Calculated results with some random noise added

Within approximate HSE06, F on O's site next to interstitial H in alpha-quartz SiO2 [P3221] is found to have a E_C − ε(+2/0) of 4.56 eV.